According to ML-r2SCAN+rVV10, CaCu2S2(001) (space group Pnma) (from the bulk band edges) has an IP of 4.12 eV.
According to ML-r²SCAN, Ga4GeSb2S (space group I-42m) has an estimated VBM–CBM gap of 0.28 eV.